Properties predicted by machine learning.

When Fm-3m PbF2(111) on R-3m Sb2Te3(0001) is calculated with ML-r²SCAN+rVV10 (remark: this method failed a lab check), the ideal work of separation (W_sep) is 0.31 J m-2.
We ran ML-r2SCAN on ordered CaZr₁.₅Ti₀.₅Te₅ (Cmm2) and found that its shear modulus is 15.4 GPa.
When C₈H₁₄ZnO₁₂ (P1̄) is calculated with ML-HSE06, the predicted band gap Eg is 4.28 eV.
We ran ML-r2SCAN on Ti₃CAs (Cmcm) and found that its plasma energy is 3.06 eV.
We ran ML-r²SCAN with HSE06 band edges on GaN(101̄0) contacted by HfRh₃ (remark: this method failed a lab check) and found that its n-type Schottky barrier is 1.16 eV.
We ran ML-r2SCAN on Ba₃TiSn₂O₉ (P6₃mc) and found that its conduction-band effective mass is 0.96 m_e.
We ran ML-r²SCAN+rVV10 on Ge₃₀Se₄₁Te₂₉ glass (remark: a learned potential made the glass) and found that its density (d) is 4.71 g/cm³.
When the InGaAs (75% In)–GaAsSb (43.75% Sb) heterointerface, pseudomorphic on GaAs(110) is calculated with ML-HSE06+SOC (remark: this method failed a lab check), the valence-band offset (first layer minus the second layer) is -0.27 eV.
When the CaPdCd (112) surface (Pnma) is calculated with ML-r2SCAN, the electron work function is 3.45 eV.
We ran an ML model of a dielectric-dependent hybrid+SOC on the β-(In₀.₁₂₅Ga₀.₈₇₅)₂O₃–β-(In₀.₂₅Ga₀.₇₅)₂O₃ heterointerface, pseudomorphic on β-Ga₂O₃(001) (remark: this method failed a lab check) and found that its conduction-band offset (second layer minus the first layer) is -0.18 eV.
We ran ML-r2SCAN on the Hf₂N (001) surface (P4₂/mnm) and found that its electron work function is 3.33 eV.
We ran ML-r2SCAN on a-SiO₂/(Ce,Gd)Ox/a-HfO₂ (interlayer with Ce:Gd = 50:50 and 3.6×10¹⁴ cations cm⁻²) (remark: a learned potential made the glass; this method failed a lab check; the HfO2 is largely crystalline) and found that its Vt shift is -0.475 V.
When BL IrNiTe₄ is calculated with ML-r²SCAN+rVV10 (remark: this method failed a lab check), the work of adhesion (Wad) is 0.747 J m-2.
We ran ML-r2SCAN on K₃Ca₅Fe₁₂Co₃As₁₆ (Imm2) and found that its room-temperature resistivity is 146 μΩ-cm.
We ran ML-r²SCAN+rVV10 on the Ga₃Bi₃W₄Se₁₄ (100) surface (Cm) and found that its E_vac − E_VBM is 4.76 eV.
When BaGa₂SiS₆ (P1) is calculated with ML-r2SCAN, the κL (avg., isotopically pure, 300 K, r2SCAN-BTE) is 1.16 W/m·K.
We ran ML-r²SCAN+rVV10 with HSE06 band edges on the NaF(001) (rock salt structure)/Ce(001) interface and found that its n-type Schottky barrier is 1.79 eV.
When AgIr on top of a-ZrO₂ is calculated with ML-r2SCAN (remark: a learned potential made the glass; this method failed a lab check), the effective work function (EWF) is 4.13 eV.
When the (103) surface of V3Mn2Ru (P4/mmm) is calculated with ML-r2SCAN, the electron work function is 4.53 eV.
We ran ML-r2SCAN on largely disordered Ni3Sr on amorphous ZrO2 with 7 O/nm² between them (remark: a learned potential made the glass; this method failed a lab check) and found that its effective work function (EWF) is 3.88 eV.
When the SiC(101̄0) (4H structure)/Cr(110) interface is calculated with ML-r²SCAN+rVV10 (remark: this method failed a lab check), the separation work is 3.77 J m-2.
When Se on F's site in BaTaF7 (Pa-3) is calculated with ML-r²SCAN with HSE06 band edges (remark: further charges may be stable), the transition level ε(0/−) measured from the VBM is 4.93 eV.
When Sr12Sc3Te2Se15 (R-3c) is calculated with ML-r²SCAN+rVV10, the heat of formation is -2.19 eV/atom.
We ran ML-r²SCAN+rVV10 on ScSF (Pmmn) and found that its hole effective mass is 0.65 m_e.
We ran ML-r2SCAN on the Y₅Al₃N₄ (312̄) surface (C2/m) and found that its electron work function is 3.03 eV.
We ran ML-r2SCAN on Ba₆CaYMg₁₈Al₃ (Fm3̄m) and found that its shear modulus is 18.6 GPa.
We ran ML-r2SCAN on ordered ScTi₀.₂₅Hf₀.₇₅ (P4/mmm) and found that its B0 is 75 GPa.
We ran ML-r2SCAN on Al and Rh on each other's sites in Rh3Al4 (R-3m) (charge: 0) and found that its swap energy ΔE_swap for two nearby atoms is 2.15 eV.
We ran an ML model of the study of a defect (r²SCAN+rVV10, against HSE06's band edges) on the point defect Hᵢ in Cu₂Ge₃Te₂I₄ (P3̄m1) (remark: further charges may be stable) and found that its formation energy of the defect with the Fermi level at mid-gap, under growth conditions that favour it is 1.33 eV.
We ran ML-r2SCAN on Sr2Ca(AlO3)2 (P4/mcc) and found that its hole effective mass is 1.16 m_e.
When the (20-1) surface of La3NiBi4 (C2/m) is calculated with ML-r²SCAN+rVV10, the electron work function is 3.73 eV.
When Ba2AuGa3Sn4 (P-4m2) is calculated with ML-r2SCAN, the heat of formation is -0.46 eV/atom.